{"formula": "V3Al electrode on amorphous alumina, interfacial oxygen 2 nm⁻²", "xc": "ML-r2SCAN", "remark": "a learned potential made the glass; this method failed a lab check", "effective gate work function φm,eff [eV]": 3.94}
{"formula": "largely disordered CaMo electrode on amorphous hafnium silicate", "xc": "ML-r2SCAN", "remark": "a learned potential made the glass; this method failed a lab check", "effective gate work function φm,eff [eV]": 3.64}
{"formula": "crystalline Pd3Ir electrode on amorphous zirconia", "xc": "ML-r2SCAN", "remark": "a learned potential made the glass; this method failed a lab check", "effective gate work function φm,eff [eV]": 4.99}
{"formula": "crystalline TiSc on amorphous HfSiO4", "xc": "ML-r2SCAN", "remark": "a learned potential made the glass; this method failed a lab check", "effective gate work function φm,eff [eV]": 3.71}
{"formula": "crystalline Ti3ZrN4 electrode on amorphous silica", "xc": "ML-r2SCAN", "remark": "a learned potential made the glass; this method failed a lab check", "effective gate work function φm,eff [eV]": 3.35}
{"formula": "largely disordered SrZr electrode on amorphous hafnium oxide, interfacial oxygen 4.5 nm⁻²", "xc": "ML-r2SCAN", "remark": "a learned potential made the glass; this method failed a lab check", "effective gate work function φm,eff [eV]": 3.30}
{"formula": "SrY electrode on amorphous hafnium oxide", "xc": "ML-r2SCAN", "remark": "a learned potential made the glass; this method failed a lab check", "effective gate work function φm,eff [eV]": 3.23}
{"formula": "crystalline Ta3Re electrode on amorphous hafnium oxide, interfacial oxygen 4.5 nm⁻²", "xc": "ML-r2SCAN", "remark": "a learned potential made the glass; this method failed a lab check", "effective gate work function φm,eff [eV]": 3.93}
{"formula": "CrHf electrode on amorphous hafnium oxide", "xc": "ML-r2SCAN", "remark": "a learned potential made the glass; this method failed a lab check", "effective gate work function φm,eff [eV]": 3.55}
{"formula": "Ti3Si on amorphous Al2O3", "xc": "ML-r2SCAN", "remark": "a learned potential made the glass; this method failed a lab check", "effective gate work function φm,eff [eV]": 3.75}
{"formula": "BePd on amorphous HfO2", "xc": "ML-r2SCAN", "remark": "a learned potential made the glass; this method failed a lab check", "effective gate work function φm,eff [eV]": 3.93}
{"formula": "Co3Pt electrode on amorphous hafnium silicate", "xc": "ML-r2SCAN", "remark": "a learned potential made the glass; this method failed a lab check", "effective gate work function φm,eff [eV]": 4.75}
{"formula": "Sn3Ti on amorphous SiO2", "xc": "ML-r2SCAN", "remark": "a learned potential made the glass; this method failed a lab check", "effective gate work function φm,eff [eV]": 4.18}
{"formula": "BaTc electrode on amorphous hafnium oxide", "xc": "ML-r2SCAN", "remark": "a learned potential made the glass; this method failed a lab check", "effective gate work function φm,eff [eV]": 3.27}
{"formula": "crystalline W3Ag electrode on amorphous alumina", "xc": "ML-r2SCAN", "remark": "a learned potential made the glass; this method failed a lab check", "effective gate work function φm,eff [eV]": 4.36}
{"formula": "Co3Al electrode on amorphous zirconia, interfacial oxygen 4.5 nm⁻²", "xc": "ML-r2SCAN", "remark": "a learned potential made the glass; this method failed a lab check", "effective gate work function φm,eff [eV]": 4.33}